Surrogate-model predictions.

Q: What does ML-r2SCAN give for CuCd₂GaS₄ (space group I4̄2m)?
A: The lattice vibrational free energy at 50 K is 34.7 meV atom⁻¹.